TaPdIn (P-62m)
functional: ML-r2SCAN
plasma frequency: 2.38 eV

YHf2InNi14 (Pnma)
functional: ML-r2SCAN
plasma frequency: 2.48 eV

Sr8Mg3Zn10Ir4Pt3 (Ibam)
functional: ML-r2SCAN
plasma frequency: 2.47 eV

La2Zr3Pt4 (P2_1/c)
functional: ML-r2SCAN
plasma frequency: 2.05 eV

Cr2ZrSe4 (C2/m)
functional: ML-r2SCAN
plasma frequency: 1.96 eV

PdLa2Cu (C2/m)
functional: ML-r2SCAN
plasma frequency: 3.40 eV

Y3Al11 (Immm)
functional: ML-r2SCAN
plasma frequency: 3.99 eV

CoNi24Ge6Ir (C2)
functional: ML-r2SCAN
plasma frequency: 2.30 eV

Y3PtTi2 (Cmmm)
functional: ML-r2SCAN
plasma frequency: 2.03 eV

PaMnTe2Se2 (P4mm)
functional: ML-r²SCAN+rVV10
plasma frequency: 3.07 eV

Nb12Fe2Si2W11 (Immm)
functional: ML-r2SCAN
plasma frequency: 3.04 eV

YIn14Sn (Amm2)
functional: ML-r2SCAN
plasma frequency: 5.24 eV

Ti2GaSi6 (Pc)
functional: ML-r2SCAN
plasma frequency: 3.02 eV

La2Co2Ge2C (C2/m)
functional: ML-r2SCAN
plasma frequency: 2.42 eV

Hf3Pd4Al (P4/mmm)
functional: ML-r2SCAN
plasma frequency: 4.77 eV

Co3Cu2Si8 (Cmmm)
functional: ML-r2SCAN
plasma frequency: 4.59 eV

ZrNi4Al3 (R-3m)
functional: ML-r2SCAN
plasma frequency: 4.47 eV

Ge6As2TeS3 (C2/m)
functional: ML-r²SCAN+rVV10
plasma frequency: 3.27 eV

Hg7Bi (Fm-3m)
functional: ML-r2SCAN
plasma frequency: 6.07 eV

Zn3Co5AgPd9 (P2)
functional: ML-r2SCAN
plasma frequency: 4.74 eV

Pd3Cu2Zn (P4/mmm)
functional: ML-r2SCAN
plasma frequency: 5.97 eV

Sr3ZnGa (Cmcm)
functional: ML-r²SCAN+rVV10
plasma frequency: 3.03 eV

TiNb3Ru4 (Pmmm)
functional: ML-r2SCAN
plasma frequency: 4.76 eV

PtPd2Ga (P4/mmm)
functional: ML-r2SCAN
r2SCAN plasma frequency: 5.04 eV